Surrogate-model predictions for possibly hypothetical materials (not first-principles results).

| Crystal | Symmetry | System | Theory | Remark | Result |
|---|---|---|---|---|---|
| Cr5SiRh7S | P63/mmc, #194 | - | ML-r2SCAN meta-GGA | - | resistivity ρ at 300 K 78 micro-ohm cm |
| interface of GaAsSb (12.5% Sb) with GaAsP (18.75% P) (substrate: In0.5625Ga0.4375As(001)) | - | - | ML-HSE06 with spin–orbit coupling | this method failed a lab check | E_c(second layer) - E_c(first layer) 0.1 eV |
| In5MgSr6 (110) | Immm, #71 | - | ML-RPBE | - | *OH adsorption energy ΔE from RPBE -1.7 eV |
| In26.6Ge5.4Ga5Sn1.5O61.4 glass | - | - | ML-r2SCAN meta-GGA | a learned potential made the glass | static relative permittivity ε_r 15 |
| ZrSnF6 | P2/c | (001) surface, from the bulk band edges | ML-r2SCAN+rVV10 | - | ionisation energy 7.9 eV |
| Zr22Al11.2Na4.1O62.8 glass | - | - | ML-r2SCAN+rVV10 | a learned potential made the glass | dens. 4.6 g/cm^3 |
| Al15.2La12.9Si9.9O62 glass | - | - | ML-r2SCAN meta-GGA | a learned potential made the glass | static relative permittivity ε_r 12 |
| K2SnTe3 | P-1 | - | ML-r2SCAN+rVV10 | - | effective hole mass 1.5 m₀ |
| amorphous Sn49In30Bi21 oxide | - | - | ML-r2SCAN+rVV10 | a learned potential made the glass | Young's modulus E 98 GPa |
| SnY2BaSe6 | Pnnm, #58 | Ba_Sn | ML-r2SCAN+rVV10 with HSE06 band edges | further charges may be stable | E(0/-) - E_VBM 0.2 eV |
| Te23.7Hf9.7O66.7 glass | - | - | ML-r2SCAN meta-GGA | a learned potential made the glass | static relative permittivity ε_r 18 |
| Ti12.4Al10.7P10.4O66.6 glass | - | - | ML-r2SCAN+rVV10 | a learned potential made the glass | dens. 3.0 g/cm^3 |
| CoAl2Zr6 | Fm-3m, #225 | - | ML-r2SCAN meta-GGA | - | modulus of rigidity 41 GPa |
| KAsF6 | R-3m, #166 | O_F | ML-HSE06 hybrid DFT | further charges may be stable | E(0/-) - E_VBM 4.8 eV |
| VKO3 | Cc, #9 | - | ML-r2SCAN+rVV10 | - | compression modulus 38 GPa |
| Al–Sc–Ga–O–N glass (26.3 at.% Al, 12.1 at.% Sc, 6.3 at.% Ga, 32.1 at.% O and 23.2 at.% N) | - | - | ML-r2SCAN+rVV10 | a learned potential made the glass | per-atom formation energy -2.4 eV/atom |